Predictions of a model fitted to DFT for real and hypothetical materials.

| crystal | symmetry | theory | estimated band gap [eV] |
|---|---|---|---|
| monoclinic W2Cu6Te3Se4 | C2 | ML-HSE06 | 1.02 |
| monoclinic TiCuTeO5 | P2_1/c | ML-HSE06 | 3.15 |